Approximate values from a learned model for materials that may not exist

1. Sr3Rh7Zn2 (R-3m): ML-r2SCAN DOS at E_F 0.669 per eV per atom
2. Ca3CoAl3Si2 (P-62m): ML-r2SCAN DOS at E_F 0.445 per eV per atom
3. Y3Rh9In3Si2 (P-62m): ML-r2SCAN DOS at E_F 0.382 per eV per atom
4. Y4Pd3Pt (Pbca): ML-r2SCAN DOS at E_F 0.631 per eV per atom